Machine-learning estimates for known or invented materials (not first-principles results).

Compound	Method	Remark	Hole barrier from the first layer into the second [eV]
In$_{0.125}$Al$_{0.0625}$Ga$_{0.8125}$As/Ga$_{0.375}$Al$_{0.625}$As heterojunction on a (001) Zn$_{0.8125}$Cd$_{0.1875}$Se substrate	ML-HSE06 + SOC	this method failed a lab check	0.30
GaSb/In$_{0.125}$Al$_{0.875}$As$_{0.125}$Sb$_{0.875}$ heterojunction on a (110) In$_{0.8125}$Al$_{0.1875}$As substrate	ML-HSE06 + SOC	this method failed a lab check	0.43
Zn0.25Cd0.75Se/InP on InP(110)	ML-HSE06 + SOC	this method failed a lab check	-0.31
In0.1875Al0.1875Ga0.625As/AlAs0.8125P0.1875 on InP(001)	ML-HSE06 + SOC	this method failed a lab check	0.43
Zn0.1875Cd0.8125Se/ZnSe0.125Te0.875 on InAs(001)	ML-HSE06 + SOC	this method failed a lab check	-0.72
ZnTe/ZnTe heterojunction on a (001) InP substrate	ML-HSE06 + SOC	this method failed a lab check	0.02
Si/GaP$_{0.125}$As$_{0.875}$ heterojunction on a (001) GaAs substrate	ML-HSE06 + SOC	this method failed a lab check	-0.05
Ge$_{0.625}$Si$_{0.375}$/In$_{0.0625}$Al$_{0.4375}$Ga$_{0.5}$P$_{0.75}$Sb$_{0.25}$ heterojunction on a (110) Si substrate	ML-HSE06 + SOC	this method failed a lab check	0.32
InAs/Ga$_{0.25}$Al$_{0.75}$Sb heterojunction on a (001) InP substrate	ML-HSE06 + SOC	this method failed a lab check	-0.42
In$_{0.75}$Al$_{0.25}$As$_{0.3125}$P$_{0.125}$Sb$_{0.5625}$/In$_{0.5}$Ga$_{0.5}$As$_{0.6875}$Sb$_{0.3125}$ heterojunction on a (001) MgS$_{0.3125}$Te$_{0.6875}$ substrate	ML-HSE06 + SOC	this method failed a lab check	-0.06
Ga$_{0.8125}$In$_{0.1875}$Sb/In$_{0.125}$Al$_{0.6875}$Ga$_{0.1875}$As$_{0.6875}$Sb$_{0.3125}$ heterojunction on a (001) InP substrate	ML-HSE06 + SOC	this method failed a lab check	0.96
Al$_{0.0625}$Ga$_{0.9375}$As$_{0.3125}$P$_{0.6875}$/GaP$_{0.9375}$As$_{0.0625}$ heterojunction on a (001) InP substrate	ML-HSE06 + SOC	this method failed a lab check	0.03
CdSe/In$_{0.1875}$Al$_{0.25}$Ga$_{0.5625}$Sb heterojunction on a (110) GaSb substrate	ML-HSE06 + SOC	this method failed a lab check	-1.49
Ga$_{0.6875}$In$_{0.3125}$As/Ga$_{0.875}$Al$_{0.125}$As heterojunction on a (001) InP substrate	ML-HSE06 + SOC	this method failed a lab check	-0.03
Al$_{0.75}$In$_{0.25}$Sb/Ga$_{0.8125}$In$_{0.1875}$Sb heterojunction on a (001) GaAs substrate	ML-HSE06 + SOC	this method failed a lab check	-0.31
Ga$_{0.1875}$In$_{0.8125}$As/InP$_{0.5625}$As$_{0.4375}$ heterojunction on a (110) InP substrate	ML-HSE06 + SOC	this method failed a lab check	0.26
Al$_{0.375}$In$_{0.625}$As/Ga$_{0.5}$In$_{0.5}$Sb heterojunction on a (110) InAs substrate	ML-HSE06 + SOC	this method failed a lab check	-0.94
CdS/Al$_{0.8125}$Ga$_{0.1875}$As$_{0.4375}$Sb$_{0.5625}$ heterojunction on a (001) InP substrate	ML-HSE06 + SOC	this method failed a lab check	-1.62
Ga$_{0.3125}$Al$_{0.6875}$N/Zn$_{0.8125}$Mg$_{0.1875}$O heterojunction on a (0001) ZnO substrate	ML-HSE06 + SOC	this method failed a lab check	-0.17
Ga$_{0.625}$Al$_{0.375}$N/Mg$_{0.0625}$Cd$_{0.125}$Zn$_{0.8125}$O heterojunction on a (10−10) ZnO substrate	ML-HSE06 + SOC	this method failed a lab check	-0.19
In$_{0.0625}$Al$_{0.5}$Ga$_{0.4375}$As/Ga$_{0.1875}$In$_{0.8125}$P heterojunction on a (001) InP substrate	ML-HSE06 + SOC	this method failed a lab check	0.27
Si0.875Ge0.125/Al0.375Ga0.625As0.0625P0.9375 on GaP(001)	ML-HSE06 + SOC	this method failed a lab check	0.48
Al$_{0.5}$In$_{0.5}$P/Ga$_{0.5625}$Al$_{0.4375}$As heterojunction on a (110) In$_{0.41}$Al$_{0.59}$As substrate	ML-HSE06 + SOC	this method failed a lab check	-0.50
AlP$_{0.75}$As$_{0.25}$/In$_{0.1875}$Al$_{0.75}$Ga$_{0.0625}$P heterojunction on a (001) GaAs substrate	ML-HSE06 + SOC	this method failed a lab check	0.02
InP/Ga$_{0.875}$In$_{0.125}$As heterojunction on a (001) In$_{0.125}$Ga$_{0.875}$As substrate	ML-HSE06 + SOC	this method failed a lab check	-0.34
In$_{0.8125}$Al$_{0.125}$Ga$_{0.0625}$As/InSb$_{0.1875}$As$_{0.8125}$ heterojunction on a (001) In$_{0.25}$Al$_{0.75}$As$_{0.25}$Sb$_{0.75}$ substrate	ML-HSE06 + SOC	this method failed a lab check	-0.18
GaP$_{0.0625}$As$_{0.9375}$/Hg$_{0.25}$Zn$_{0.375}$Cd$_{0.1875}$Mg$_{0.1875}$Se heterojunction on a (001) In$_{0.0625}$Ga$_{0.9375}$P substrate	ML-HSE06 + SOC	this method failed a lab check	0.64
Al$_{0.625}$In$_{0.375}$Sb/GaSb$_{0.5}$As$_{0.5}$ heterojunction on a (001) InP substrate	ML-HSE06 + SOC	this method failed a lab check	0.32
Al0.6875Ga0.3125N/In0.25Al0.75N on Al0.0625Ga0.9375N(0001)	ML-HSE06 + SOC	this method failed a lab check	-0.23
Zn0.625Cd0.375Se/Zn0.1875Cd0.8125Se on InP(110)	ML-HSE06 + SOC	this method failed a lab check	-0.10
Ge/Cd$_{0.75}$Zn$_{0.25}$S heterojunction on a (001) GaAs substrate	ML-HSE06 + SOC	this method failed a lab check	1.92
Ga$_{0.1875}$Al$_{0.8125}$P/Ga$_{0.75}$In$_{0.25}$P heterojunction on a (110) Al$_{0.875}$Ga$_{0.125}$P substrate	ML-HSE06 + SOC	this method failed a lab check	-0.63